# Output of a DFT surrogate for materials that may not exist

compound & space group & method & result \\
\hline
YSc$_2$Ir$_3$ & P4/mmm, No. 123 & ML-r²SCAN & reflectance (λ = 550 nm) 53.4 % \\
NiFe$_4$O$_8$ & C2/m, No. 12 & ML-r²SCAN+U & logarithmic volume derivative of the magnetic moment 0.22 \\